ML estimates for materials that may not exist (not calculations):

When a neutral K vacancy in KCoMn2O6 (P212121) (K-rich) is calculated with ML-r²SCAN, the formation energy is 4.58 eV.